Rough figures, taken from calculations and perturbed at random

When Al on Hf's site next to In on Hf's site in monoclinic HfO2 is calculated with approximate HSE06, the pair binding energy (Al_Hf(-1) + In_Hf(-1) → Al_Hf–In_Hf(-2)) is 0.26 eV.
We ran approximate HSE06 on substitutional B on the C site and the C vacancy side by side in 4H-SiC in P63mc (remark: at or just beyond a band edge in HSE06) and found that its transition level above valence band (-1/-2) is 2.88 eV.